Machine-learning estimates, not calculations

## P-3m1 HfTe2(0001) on Fd-3m ScNi2(110)
estimated r2SCAN+rVV10 results
ideal work of separation: 1.84 J m-2